Machine-learning estimates, not calculations

When the C (0001) (graphite type)/In (101) interface is calculated with estimated r2SCAN+rVV10 (remark: this method failed its lab check), the ideal work of separation is 0.2 J m-2.
We ran estimated r2SCAN+rVV10 on PrPt2 (100)/Ca (110) and found that its ideal work of separation is 2.5 J m-2.
When Fe (110)/CoSn2 (100) is calculated with estimated r2SCAN+rVV10, the ideal work of separation is 2.4 J m-2.
We ran estimated r2SCAN+rVV10 on ZrPtGe (001)/KZnF3 (110) (remark: this method failed a lab check: work of separation) and found that its ideal work of separation is 1.1 J m-2.
When Pt(001) on CdF2(110) (fluorite structure) is calculated with estimated r2SCAN+rVV10 (remark: this method failed a lab check: a work of adhesion's change between two substrates), the ideal work of separation is 1.1 J m-2.
When CuBr (111)A/K2PdCl4 (100) is calculated with estimated r2SCAN+rVV10, the ideal work of separation is 0.2 J m-2.
We ran estimated r2SCAN+rVV10 on Pm-3m CuAu3(111) on P63/mmc Ti3Al(0001) and found that its ideal work of separation is 4 J m-2.
We ran estimated r2SCAN+rVV10 on Li (110)/TbZn (110) and found that its ideal work of separation is 1.6 J m-2.
We ran estimated r2SCAN+rVV10 on Fm-3m Pb(100) on Cmcm AgCuS(010) (remark: this method failed a lab check: work of separation) and found that its ideal work of separation is 0.6 J m-2.
When Ta2Se3 (10-1)/PdSb2 (100) is calculated with estimated r2SCAN+rVV10, the ideal work of separation is 0.5 J m-2.
When Zn (0001)/PbCl2 (101) is calculated with estimated r2SCAN+rVV10 (remark: this method failed a lab check: work of separation), the ideal work of separation is 0.4 J m-2.
We ran estimated r2SCAN+rVV10 on Y5Ge3 (10-10)/CrSi2 (10-10) (remark: this method failed a lab check: work of separation) and found that its ideal work of separation is 3.5 J m-2.